{"formula": "Na3Nb2S11", "sg": "P21/c", "xc": "ML-r²SCAN+rVV10", "distance to the next conduction band [eV]": 0.00}
{"formula": "BaSrSb4Mo3O17", "sg": "P21/m", "xc": "ML-r²SCAN+rVV10", "distance to the next conduction band [eV]": 0.01}
{"formula": "beryllium sulphide (BeS)", "sg": "R3m", "xc": "ML-r²SCAN+rVV10 and r²SCAN", "size of hydrostatic d [pC/N]": 0.12}
{"formula": "SnSbAlS4", "sg": "P21", "xc": "ML-r²SCAN + SOC", "r2SCAN gap with the coupling [eV]": 1.76}
{"formula": "C11H13BrO2Se", "sg": "Cc", "xc": "ML-r²SCAN+rVV10 shifted to the HSE06 gap", "predicted onset above band gap [eV]": 0.050}
{"formula": "Na4AuO", "sg": "Cmcm", "xc": "ML-r²SCAN+rVV10", "width of hyperbolic range [eV]": 0.352}
{"formula": "Mn2WAl", "sg": "Amm2", "xc": "ML-r2SCAN meta-GGA", "interband ε2 (0.75 eV)": 34.8}
{"formula": "TiWO5", "sg": "Cc", "xc": "ML-r²SCAN+rVV10", "density [g/cm³]": 6.29}
{"formula": "BaLaTi2In4Pd4", "sg": "Pmm2", "xc": "ML-r2SCAN meta-GGA", "elastic constant (C12) [GPa]": 61}
{"formula": "Mg2TiOAs2", "sg": "P-3m1", "xc": "ML-r2SCAN meta-GGA", "volume [Å³/atom]": 15.6}
{"formula": "Sr6AlN5", "sg": "P63/mcm", "xc": "ML-HSE06 hybrid DFT", "predicted least direct gap [eV]": 1.31}
{"formula": "RbAgUSeS2", "sg": "Cmcm", "xc": "ML-r²SCAN+rVV10", "distance to the next valence band of its spin [eV]": 0.016}
{"formula": "Zr2Cu6B", "sg": "Fm-3m", "xc": "ML-r2SCAN meta-GGA", "hydrostatic bulk modulus [GPa]": 156}
{"formula": "ordered Hf0.5Ti0.5S2", "sg": "C2/m", "xc": "ML-r²SCAN+rVV10", "predicted least direct gap [eV]": 0.57}
{"formula": "Si8Sn14GeSO42", "sg": "P-42m", "xc": "ML-HSE06 hybrid DFT", "predicted band gap with spin-orbit coupling [eV]": 2.51}
{"formula": "AuZn5S4", "sg": "I4/mmm", "xc": "ML-r²SCAN+rVV10", "interband ε2 (1 eV)": 3.07}